We used a machine-learned model to estimate what the named method would give for every value below; these are not calculations or measurements. Some random noise has been added.

As for the NiAl(110)/α-MoB-type WB(110) interface with 12.5 atoms of C per square nanometre (remark: not checked against measurements), the work of separation (relaxed separated slabs minus the joined interface, per unit area, with the impurity on its preferred side) with ML-predicted r2SCAN comes out at 2.1 J/m².
Property: dopant segregation energy; system: interstitial Mn in the interfacial region of NbB2/Si(110) (remark: an idealized interface); ML-predicted r2SCAN value: -2.34 eV.
Based on ML-predicted r2SCAN, the segregation energy (negative when the best interface site is more stable than a site inside the semiconductor) for an interstitial Fe atom located at the SiGe3(001)/amorphous ZrO1.71N0.19 boundary (remark: an idealized interface; a learned potential made the glass) is estimated at -0.5 eV.
We report the ML-predicted HSE06 pairing energy (isolated neutral defects minus neutral pair, positive if bound) for substitutional Ni on the Ga site immediately neighbouring a single Au interstitial in InGaAs2 as 1.0 eV.
The ML-predicted r2SCAN functional places the impurity-modified work of separation for the Sb(0001)/FeB-type TiSi(210) interface after the addition of 4.8 atoms/nm² of C (remark: not checked against measurements) at 0.4 J/m2.
Density functional theory with ML-predicted HSE06 puts the interstitial trapping energy (energy before capture minus energy after, neutral charge states throughout) for the complex formed when an extra Nb atom between lattice sites joins a vacancy whose nearest neighbours include one P in germanium at 3.29 eV.
For the dopant segregation energy (best interface site relative to the semiconductor interior, negative if the interface is preferred) for an interface between Ga (α-gallium) and Si(110) containing substitutional Bi (remark: an idealized interface), the ML-predicted r2SCAN value is about -1.6 eV.
In this work, the interface segregation energy (referenced to the dopant inside the semiconductor, negative if the best interface site attracts it) for an extra Fe atom between lattice sites at an interface site in the Sb (arsenic type)/Si(001) stack (remark: an idealized interface) at the ML-predicted r2SCAN level is -0.5 eV.
Entry for the W-on-Cu substitution next to a single Cu vacancy in Cu2O: ML-predicted HSE06 neutral binding energy (referenced to the two isolated neutral defects, positive if pairing is favoured) = 2.4 eV.
The association energy (energy released on pairing, with all species neutral) that ML-predicted HSE06 assigns to SiGe, ordered as zinc blende (the real alloy is random) containing an extra Ru atom between lattice sites and the W-on-Ge substitution as nearest neighbours is 1.61 eV.
For Nb(110) on HfO2(210) (polar orthorhombic hafnia structure) with Cr at an areal density of 3.5 nm^-2 where the two meet (remark: not checked against measurements), the relaxed work of adhesion at the ML-predicted r2SCAN level of theory is 1.68 J/m².
ML-predicted HSE06 predicts the pair stabilization energy (energy saved by combining two neutral defects into a neutral complex) for the nearest-neighbour pair of interstitial Au and the C_i defect in bulk 2H-MoS2 to be -0.3 eV.
For an extra Li atom between lattice sites at the Ge(001) face beneath a layer of PdGe (remark: an idealized interface), the ML-predicted r2SCAN segregation energy (dopant energy at the best interface site minus that inside the semiconductor) is -0.9 eV.
The entry for an extra Ru atom between lattice sites at the junction of Zr6FeAl2 and Si(001) (remark: an idealized interface) records the ML-predicted r2SCAN interface segregation energy as -2.10 eV.
The interfacial dopant segregation energy that ML-predicted r2SCAN assigns to an interstitial Zr atom placed at the Zr2Si (relaxed from COD 2310931)-on-SiGe(001) interface (remark: an idealized interface) is -2.66 eV.
Applied to the Rh2Si (Co2Si type)/Si(110) interface with substitutional Mg on the Si site (remark: an idealized interface), ML-predicted r2SCAN gives the segregation energy per atom (most stable interface position minus a position inside the semiconductor) as -3.17 eV.
For reference, the ML-predicted HSE06 pair binding energy for a single H atom replacing O and one N atom in an interstitial position side by side in hafnon, HfSiO4 (remark: all defects neutral) is about 4.8 eV.
